Estimates, from a fitted model

compound | ML-estimated bandgap [eV]
RbI0.3Cl0.7O4, 4.9
Li2La2MgGe3O11, 5.2
AgS15, 2.1
Pb2Cu2HfSe5, 1.0
CuAl0.54Ga0.46S2, 2.9
Cs2SnBr1.59Cl4.41, 3.9
Rb2Ga2GeS6, 3.2
SnH8Br4O4, 3.8
Cu2ZnSn0.44Si0.56S4, 2.1
ZnIn4As4Se (R3m), 0.65
Sr3Bi1.06N0.97O0.046B0.004, 0.9
Zn0.99Co0.01S, 3.7
Si0.97Ga0.03, 1.1
CaCuGe1.98C0.02O6, 3.1
Cu3NbS2.9Se1.1, 2.4
InSb0.9P0.1, 0.20